Properties predicted by machine learning for known or invented materials (not first-principles results):

With ML-DFT (r2SCAN), we obtain for Ru in Ir at 850 K a ΔG_seg (bulk → GB) of -0.1 eV.